Neural-network predictions for possibly hypothetical materials (not calculations)

Bi₂TbO₄Br in P4/mmm, nickel on the bismuth site by ML-r²SCAN with HSE06 band edges (remark: further charges may be stable; 4f levels left out) -> E(0/−1) - E_VBM 0.98 eV
W₂K₃Na₃O₆Cl₆ in R-3, vacancy on the sodium sublattice by ML-r²SCAN with HSE06 band edges (remark: further charges may be stable) -> E(0/−1) - E_VBM 1.56 eV